Neural-network predictions for materials that may not exist (not simulated directly).

a-SrO–In₂O₃–Ga₂O₃ (80.2 mol% SrO, 10.8 mol% In₂O₃, 9 mol% Ga₂O₃) by ML-r2SCAN (remark: a learned potential made the glass) → low-frequency dielectric constant 14
In0.3125Al0.6875N/Mg0.25Cd0.0625Zn0.6875O on GaN(10−10) by ML-HSE06 + spin-orbit coupling (remark: this method failed a lab check) → conduction-band edge of Mg₀.₂₅Cd₀.₀₆₂₅Zn₀.₆₈₇₅O above that of In₀.₃₁₂₅Al₀.₆₈₇₅N 0.0 eV
AgBiSe2 (R-3m), Se vacancy by ML-r2SCAN+rVV10 with HSE06 band edges (remark: further charges may be stable) → transition level ε(-/0) measured from the VBM 0.6 eV
amorphous SiO₂/HfO₂ gate stack with 75% U–25% V oxide dipole layer by ML-r2SCAN (remark: a learned potential made the glass; this method failed a lab check; the HfO2 is largely crystalline) → ΔVth -0.25 V